Estimates, from a fitted model

Columns: ML-estimated bulk modulus B [gigapascals]; ML-estimated total thermal conductivity [W/m·K]; ML-estimated temperature of fusion [K]; ML-estimated Debye temperature [K]; ML-estimated energy of formation [eV per atom]
ScSbF₆ is 21 1.32 796 257 -3.19
BaCaNF₄ is 47 1.43 1106 300 -3.22
Ce3B2Ni4 is 110 4.69 1285 260 -0.46
Re₃O is 350 26.6 2429 375 -0.35
orthorhombic Mn₄Ge₂O₇(OH)₂ (Cmc2₁) is 90 3.22 1398 431 -1.88
Nb11Sm is 150 15.4 2153 244 0.00
C2/m Sc6N5 is 190 31.5 2845 752 -2.00
Pd₂W₃N is 350 18.7 1966 360 -0.17
Si(SnSe₂)₂ is 24 0.73 882 175 -0.46
Tl₁.₇Cd₀.₃Co₂O₇ is 120 2.90 1053 299 -0.95
Co₀.₄₈Al₂.₅₂O₄ is 220 7.4 2093 855 -3.19
SrTi(SiO₃)₃ is 120 2.73 1732 598 -3.23
MoW₆ is 310 127 3280 387 -0.03
Ni₂Mo₃C₀.₃₃N₀.₆₇ is 340 11.4 1745 514 -0.19
Ba₂CoSe₂Br₂ is 33 0.90 1249 181 -1.84
cubic GaV₄O₈ (F4̄3m) is 220 4.12 1878 597 -2.51